Machine-learning estimates, not calculations

* monoclinic HfO2 (space group P21/c), interstitial Co next to interstitial N: ML-predicted HSE06 hybrid DFT (remark: shallow levels aren't counted) (5+/6+) defect level above the top of the valence band 0.47 eV
* zinc blende Si₀.₅Ge₀.₅ (space group F4̄3m), nearest-neighbor S_Si–Sb_Si pair, an ordered alloy: surrogate HSE06 hybrid DFT (remark: shallow levels aren't counted) (+/2+) defect level above the top of the valence band 0.36 eV
* β-Si₃N₄, nearest-neighbor Be_Si–Ge_Si pair: ML-predicted HSE06 hybrid DFT (remark: shallow levels aren't counted) (-/0) defect level above the top of the valence band 0.67 eV
* 4H-SiC (space group P6₃mc), complex formed by C-site Pd and Si-site vanadium: ML-estimated HSE06 hybrid DFT (remark: shallow levels aren't counted) (-/0) defect level above the top of the valence band 1.92 eV
* beta-Ga₂O₃, nearest-neighbor Sn_Ga–Niᵢ pair: surrogate HSE06 hybrid DFT (remark: shallow levels aren't counted) (2+/3+) defect level above the top of the valence band 2.04 eV
* ceria (CeO2), defect pair of substitutional Ge on the Ce site and substitutional Al on the Ce site: surrogate HSE06 hybrid DFT (remark: shallow levels aren't counted) (-/+) defect level above the top of the valence band 0.99 eV
* fluorite CaF₂, nearest-neighbor C_F–Nᵢ pair: ML-predicted HSE06 hybrid DFT (remark: shallow levels aren't counted) (-/0) defect level above the top of the valence band 6.13 eV
* α-quartz SiO₂ (space group P3₂21), nearest-neighbor P_Si–Kᵢ pair: ML-HSE06 hybrid DFT (remark: shallow levels aren't counted) (0/2+) defect level above the top of the valence band 4.36 eV